Output of a DFT surrogate (not first-principles results)

Within ML-r²SCAN+rVV10, Rb2O (space group R-3m) is found to have a largest phonon band gap of 20 cm⁻¹.